- MgSnSe2 in Pnma, at 300 K: ML-r2SCAN+rVV10 lattice thermal conductivity without isotope scattering 1.81 W/m·K
- Ag2 Cs4 P1 S8 V1 in P-6m2, hexagonal, temperature: 300 K: ML-r2SCAN lattice thermal conductivity without isotope scattering 0.39 W/m·K
- Ag1 B1 O2 in R-3m, rhombohedral, temperature: 300 K: ML-r2SCAN lattice thermal conductivity without isotope scattering 7.2 W/m·K
- Al1 K1 O4 Si1 in Cmmm, orthorhombic, temperature: 300 K: ML-r2SCAN lattice thermal conductivity without isotope scattering 3.23 W/m·K
- cadmium manganese sulfide (Cd2MnS3) in Cm, monoclinic, temperature: 300 K: ML-r2SCAN lattice thermal conductivity without isotope scattering 8.0 W/m·K
- Ba3WO6 in Cc, at 300 K: ML-r2SCAN lattice thermal conductivity without isotope scattering 1.12 W/m·K
- mercury beryllium telluride (Hg2BeTe3) in Cc, monoclinic, temperature: 300 K: ML-r2SCAN+rVV10 lattice thermal conductivity without isotope scattering 0.67 W/m·K
- lithium tin phosphide (Li3SnP7) in P2_1/m, monoclinic, temperature: 300: ML-r2SCAN isotopically pure average lattice thermal conductivity at 300 K (r2SCAN, BTE) 2.47 W/m·K
- Ca2 Hg3 Pb2 S16 Tl2 W4 in I-42d, tetragonal: ML-r2SCAN isotopically pure average lattice thermal conductivity at 300 K (r2SCAN, BTE) 0.297 W/m·K
- magnesium cadmium zinc sulfide (MgCdZn2S4) in I-42m, tetragonal, temperature: 300: ML-r2SCAN+rVV10 isotopically pure average lattice thermal conductivity at 300 K (r2SCAN, BTE) 10.9 W/m·K
- potassium titanium arsenide (K2TiAs2) in Ibam, orthorhombic: ML-r2SCAN+rVV10 isotopically pure average lattice thermal conductivity at 300 K (r2SCAN, BTE) 1.78 W/m·K
- calcium beryllium arsenide (CaBe5As4) in P-3m1, trigonal, temperature: 300 K: ML-r2SCAN lattice thermal conductivity without isotope scattering 11.6 W/m·K
- KBa3TaS6 in P21, at 300 K: ML-r2SCAN+rVV10 lattice thermal conductivity without isotope scattering 0.94 W/m·K
- copper titanium sulfide (Cu2TiS3) in P2_1/m, monoclinic, temperature: 300 K: ML-r2SCAN lattice thermal conductivity without isotope scattering 2.68 W/m·K
- Y7Th3Co2As2N10 in P1, at 300 K: ML-r2SCAN lattice thermal conductivity without isotope scattering 4.7 W/m·K
- SrHfSi2O7 in P-4m2, temperature: 300: ML-r2SCAN isotopically pure average lattice thermal conductivity at 300 K (r2SCAN, BTE) 3.7 W/m·K